About these data: all values are estimated by a machine-learned model of the named method and are neither calculated nor measured. Some random noise has been added.

The segregation energy (dopant energy at the best interface site minus that inside the semiconductor) obtained with ML-predicted r2SCAN for the Bi-on-Si substitution at the interface between Ni3Sn4 and Si(111) (remark: an idealized interface) is -0.8 eV.
Within the ML-predicted r2SCAN approximation, the interface segregation energy (lowest-energy interface site minus semiconductor bulk site) for an extra Li atom between lattice sites placed at the ZrNi3 (relaxed from COD 1523228)-on-Si(100) interface (remark: an idealized interface) takes the value -1.0 eV.
We consider a single Cl interstitial at the Ge(111) face beneath a layer of La (remark: an idealized interface), for which the ML-predicted r2SCAN dopant segregation energy (best interface site relative to the semiconductor interior, negative if the interface is preferred) is -5.2 eV.
[ML-predicted r2SCAN] The segregation energy per atom (most stable interface position minus a position inside the semiconductor) for an interstitial Nb atom at the interface of Si(100) with an overlayer of Zn (remark: an idealized interface) is -1.0 eV.
The ML-predicted r2SCAN functional places the solute segregation energy (energy with the dopant at its preferred interface site less that with it in the semiconductor) for the Sn/Si(100) interface with a single C atom replacing Si (remark: an idealized interface) at about -0.2 eV.
Turning to Sb substituting for Si at the Tm0.7Al0.3O0.91N0.39/SiGe3(001) interface (remark: an idealized interface; a learned potential made the glass), the ML-predicted r2SCAN segregation energy (best interface site versus semiconductor bulk, negative values favour pile-up) amounts to -1.18 eV.
The ML-predicted r2SCAN data give the segregation energy (minimum dopant energy over interface sites minus its energy within the semiconductor) for N on a host lattice site at the plane of contact between Yb and Si(100) (remark: an idealized interface) as -2.7 eV.
Note that the ML-predicted r2SCAN dopant segregation energy (positive if the dopant prefers the semiconductor interior to every interface site) for substitutional In on the Si site sitting between the Rh2Ge film and the SiGe(100) surface (remark: an idealized interface) is -0.7 eV.
Checked the ML-predicted r2SCAN bulk-to-interface transfer energy (dopant energy at the best interface site minus that in the semiconductor) for S occupying one Ge site in the interfacial region of TaC (rock salt)/Ge(110) (remark: an idealized interface) and got -3.2 eV.
If ML-predicted r2SCAN is used for TiIr on Si(110) with a substitutional Bi atom at the interface (remark: an idealized interface), the resulting best-site segregation energy (interface minus semiconductor interior) is -1.5 eV.
This section concerns substitutional In on the Si site at the buried interface of LaZn4 (relaxed from COD 2018489)-covered Si(100) (remark: an idealized interface), whose interfacial segregation energy (energy at the preferred interface site, taking the semiconductor interior as zero) in ML-predicted r2SCAN is -1.68 eV.
Density functional theory with ML-predicted r2SCAN puts the bulk-to-interface transfer energy (dopant energy at the best interface site minus that in the semiconductor) for the Al-on-Si substitution at the interface between ScTaO4 and SiGe(100) (remark: an idealized interface; a learned potential made the glass) at about -0.4 eV.
Modelling substitutional Mg on the Si site at the interface between Au and SiGe(100) (remark: an idealized interface) with ML-predicted r2SCAN, one finds that the dopant segregation energy (best interface site relative to the semiconductor interior, negative if the interface is preferred) is -1.7 eV.
The ML-predicted r2SCAN value of the solute segregation energy (energy with the dopant at its preferred interface site less that with it in the semiconductor) for the Hf_i defect at the interface of Au on Ge(111) (remark: an idealized interface) is -2.4 eV.
The ML-predicted r2SCAN data give the segregation energy per atom (most stable interface position minus a position inside the semiconductor) for a single O interstitial at the interface of FeGe on Ge(100) (remark: an idealized interface) as -1.20 eV.
Estimated interfacial dopant segregation energy for substitutional Se at an interface site in the CaSi/Si(110) stack (remark: an idealized interface) (ML-predicted r2SCAN): -2.37 eV.
